Formula  Theory  Unrelaxed work of adhesion [J/m²]
monolayer SnO on Pd(111)  ML-r2SCAN+rVV10  2.35
1L α-In₂Se₃ (tetrahedral In down)/AuAl₂(111)  ML-r2SCAN+rVV10  0.49
monolayer WSi2N4 on Ta(100)  ML-r2SCAN+rVV10  0.81
monolayer SnS2 on Cu(100)  ML-r2SCAN+rVV10  3.89
monolayer MoSSe (S side down) on Cu3Au(111)  ML-r2SCAN+rVV10  0.85
1L SnS₂/VN(100)  ML-r2SCAN+rVV10  0.86
1L GeS/Ag(111)  ML-r2SCAN+rVV10  0.81
1L GaS/Al(110)  ML-r2SCAN+rVV10  0.32
1L MoS₂/Cu(100)  ML-r2SCAN+rVV10  1.12
1L MoSSe (S side down)/Nb(100)  ML-r2SCAN+rVV10  3.50
1L BiOCl/In(101)  ML-r2SCAN+rVV10  0.29
1L α-In₂Se₃ (tetrahedral In down)/HfN(100)  ML-r2SCAN+rVV10  2.12
1L Sb₂Te₃/Sb(0001)  ML-r2SCAN+rVV10  0.32
1L α-In₂Se₃ (tetrahedral In down)/RuO₂(110)  ML-r2SCAN+rVV10  0.40
1L MoS₂/Pd(111)  ML-r2SCAN+rVV10  1.46
1L WSi₂N₄/Zr(101̄0)  ML-r2SCAN+rVV10  0.65